compound; space group; method; result
PoMgPa2O8; #119; ML-r2SCAN shifted to the HSE06 gap; birefringence at long wavelengths 0.035
W2Fe3Rh3; #115; ML-r²SCAN; lead of parallel spins over the best other order 2 meV per magnetic atom